Predictions of a model fitted to DFT for real and hypothetical materials (not first-principles results):

We ran ML-r²SCAN+rVV10 on the ordered MnTe$_{0.875}$Se$_{0.125}$ (110) surface in F-43m, #216 (from the bulk band edges) and found that its ionisation energy is 5.73 eV. We ran ML-r²SCAN on CoIrGaAl in Cm, #8 and found that its estimated bandgap is 0.00 eV. When amorphous silicon strontium barium oxynitride (Sr/(Si+Sr+Ba) = 0.14, Ba/(Si+Sr+Ba) = 0.07, N/(N+O) = 0.5) is calculated with ML-r²SCAN+rVV10 (remark: a learned potential made the glass), the Young modulus is 113 GPa. When BaYSi4N7 in P63mc is calculated with ML-r²SCAN (remark: without LO-TO splitting), the highest Γ-point phonon frequency is 1062 cm⁻¹. We ran ML-r²SCAN+rVV10 on KCl (100) [Fm-3m] deposited on Li$_2$O (111) [Fm-3m] (remark: this method failed a lab check) and found that its work of separation is 0.20 J/m^2. When amorphous Zr86Fe14 oxide is calculated with ML-r²SCAN+rVV10 (remark: a learned potential made the glass), the Young modulus is 135 GPa. When the K$_3$SeF (110) surface in Pm-3m, #221 is calculated with ML-r²SCAN+rVV10, the γ$_{surf}$ is 0.41 J/m^2. We ran ML-r²SCAN+rVV10 on amorphous Ge$_{0.25}$Te$_{0.36}$S$_{0.39}$ (remark: a learned potential made the glass) and found that its density is 4.08 g/cc. When BaGeAs2 in I-42d is calculated with ML-vdW-DF-cx, the heat of formation is -0.62 eV atom⁻¹. We ran ML-r²SCAN on Na$_2$Li$_6$TbEr$_2$AgO$_9$ in I4/mmm, #139 and found that its electron effective mass is 0.59 m_0. When InGaP (In content 31.25%)/InGaAs (In content 37.5%), pseudomorphic on In$_{0.25}$Al$_{0.75}$P(001) is calculated with ML-HSE06 + SOC (remark: this method failed a lab check), the valence band offset of In$_{0.3125}$Ga$_{0.6875}$P with respect to In$_{0.375}$Ga$_{0.625}$As is -0.70 eV. When CaCuCl$_2$F$_{11}$ in I422, #97 is calculated with ML-r²SCAN+rVV10, the estimated bandgap is 1.59 eV. When the Ga$_2$MoO$_6$ (101) surface in P4$_2$/mnm, #136 (from the bulk band edges) is calculated with ML-r²SCAN, the ionisation energy is 7.36 eV. When amorphous Ge$_{0.34}$Te$_{0.44}$S$_{0.22}$ is calculated with ML-r²SCAN+rVV10 (remark: a learned potential made the glass), the E$_{form}$ is -0.05 eV atom⁻¹. We ran ML-r²SCAN+rVV10 with HSE06 band edges on the Ba$_3$V$_2$O$_8$ (01-12) [R-3m]/FeS$_2$ (100) [Pa-3] heterojunction and found that its valence band offset of Ba$_3$V$_2$O$_8$ with respect to FeS$_2$ is -1.85 eV. When IrPdP in P4/nmm, #129 is calculated with ML-r²SCAN, the estimated bandgap is 0.00 eV.